| crystal | method | remark | electron barrier height [eV] |
|---|---|---|---|
| 1L SnSe on a NiAl (110) electrode | ML-r2SCAN+rVV10 with HSE06 band edges | this method failed a lab check | 0.80 |
| 1L MoSe₂ on an Ag (100) electrode | ML-r2SCAN+rVV10 with HSE06 band edges | this method failed a lab check | 0.53 |
| monolayer WSe2 on Cu(110) | ML-r2SCAN+rVV10 with HSE06 band edges | this method failed a lab check | 0.63 |
| 1L PdS₂ on a Cu (111) electrode | ML-r2SCAN+rVV10 with HSE06 band edges | this method failed a lab check | 0.58 |
| monolayer MoSi2N4 on Nb2CS2 | ML-r2SCAN+rVV10 with HSE06 band edges | this method failed a lab check | 1.90 |
| 1L BiOCl on a NbC (100) electrode | ML-r2SCAN+rVV10 with HSE06 band edges | this method failed a lab check | -0.45 |
| 1L α-In₂Se₃ (tetrahedral In down) on a Rh (100) electrode | ML-r2SCAN+rVV10 with HSE06 band edges | this method failed a lab check | 0.14 |
| 1L GaTe on a Hf (101̄0) electrode | ML-r2SCAN+rVV10 with HSE06 band edges | this method failed a lab check | 1.20 |
| monolayer WSe2 on Mo(100) | ML-r2SCAN+rVV10 with HSE06 band edges | this method failed a lab check | 0.67 |
| 1L WSi₂N₄ on a Sn (101) electrode | ML-r2SCAN+rVV10 with HSE06 band edges | this method failed a lab check | 1.09 |
| 1L SnSe₂ on a Ga (010) electrode | ML-r2SCAN+rVV10 with HSE06 band edges | this method failed a lab check | 0.37 |
| monolayer BiOBr on Ru(0001) | ML-r2SCAN+rVV10 with HSE06 band edges | this method failed a lab check | -0.49 |
| 1L GaTe on a Sb (011̄2) electrode | ML-r2SCAN+rVV10 with HSE06 band edges | this method failed a lab check | 0.65 |
| monolayer WSSe (S side down) on HfTe2 | ML-r2SCAN+rVV10 with HSE06 band edges | this method failed a lab check | 0.84 |
| 1L BiOCl on a ZrSiSe electrode | ML-r2SCAN+rVV10 with HSE06 band edges | this method failed a lab check | 0.22 |
| monolayer WSi2N4 on Zr(0001) | ML-r2SCAN+rVV10 with HSE06 band edges | this method failed a lab check | 0.41 |